Surrogate-model predictions

| Crystal | Symmetry | System | Functional | Remark | Result |
|---|---|---|---|---|---|
| wurtzite GaN | - | Y_Ga-Zn_Ga complex | ML-HSE06 | shallow levels aren't counted | ε(0/-1) referenced to the valence band edge 0.4 eV |
| theta-Al2O3 | C2/m | F interstitial paired with Na on the Al sublattice at nearest-neighbour distance | ML-predicted HSE06 | shallow levels aren't counted | charge transition level (0/-1) below the conduction band minimum 5.38 eV |
| Si3N4 | P63/m | +1 state of Sn_i, β-phase | ML-estimated r2SCAN | - | migration barrier 0.14 eV |
| α-quartz SiO2 | P3221 | complex of a strontium atom occupying a silicon site and an oxygen vacancy | ML-HSE06 | shallow levels aren't counted | transition level above valence band (+1/0) 2.28 eV |